BiInSeS2 [P21/m]
functional: ML-PBEsol+U, on the structure from r2SCAN, of the electrons alone, at long wavelengths
RI: 3.35